Predictions of a model fitted to DFT:

With ML-r2SCAN with HSE06 band edges, we obtain for the zinc oxide (000-1)/TiZn<sub>3</sub> interface (remark: this method failed a lab check) a Schottky barrier height for electrons of 0.25 eV.